Rough figures, taken from calculations and perturbed at random

monoclinic HfO2, one Y atom in place of a host Hf atom as a nearest neighbour of one C atom in place of a host O atom by approximate HSE06 (remark: C_O–Y_Hf(+5) has rearranged away from the named sites; C_O–Y_Hf(+5) may not be converged; the host may rearrange around C_O(+6); C_O(+6) may not be converged) -> energy gain upon C_O(+6) + Y_Hf(-1) → C_O–Y_Hf(+5) 1.53 eV